# Approximate values from a learned model

Crystal	Symmetry	System	Method	Remark	Result
Cd2SiS4	No. 82	-	ML-HSE06+D3	-	estimated energy band gap 3.2 eV
ZnTe/In0.4375Ga0.5625As0.75Sb0.25 heterojunction grown on In0.0125Al0.9875As(110)	-	-	ML-HSE06+SOC	this method failed a lab check	hole barrier from ZnTe into In0.4375Ga0.5625As0.75Sb0.25 -0.3 eV
perovskite lutetium manganite	-	-	ML-r2SCAN+U	-	estimated energy band gap 0.6 eV
K2SiN2	No. 72	-	ML-r2SCAN	-	effective mass of electrons 0.4 m₀
monoclinic Ta2O5(100) on top of tetragonal Sr3Ti2O7(001), fit 2	-	-	ML-r2SCAN+rVV10 with HSE06 band edges	-	hole barrier from Ta2O5 into Sr3Ti2O7 -0.6 eV
Y2Rh3AuZr2(111)	No. 47	-	ML-r2SCAN+rVV10	-	work function φ 3.5 eV
lutetium orthovanadate	No. 141	silicon on the vanadium site	ML-r2SCAN with HSE06 band edges	further charges may be stable	(−/0) CTL above the VBM 1.4 eV
Bi(0001) on GaPO4(01−12) (berlinite structure)	-	-	ML-r2SCAN+rVV10 with HSE06 band edges	-	φBn 2.2 eV
Rh3ZnAl2	P4/mmm	(001) surface	ML-r2SCAN	-	surface formation energy 2.3 J m-2
AgCuBe2	Fm-3m	(111) surface	ML-r2SCAN	-	work function φ 4.4 eV
EuMgSbF	No. 129	-	ML-r2SCAN	without LO-TO splitting	highest Γ-point phonon frequency 295 cm⁻¹
La2AlReTcB14	No. 25	-	ML-r2SCAN	-	ρ(300 K) 44 μΩ cm